Predictions of a model fitted to DFT for possibly hypothetical materials (not simulated directly)

Within ML-r2SCAN meta-GGA, La3AlIn2Co2Ru6 (space group R-3m, rhombohedral) is found to have a K_0 of 126 GPa.
Within ML-r2SCAN+rVV10, C8H9Cl2NO4 (space group P-1, triclinic) is found to have a K_0 of 14.9 GPa.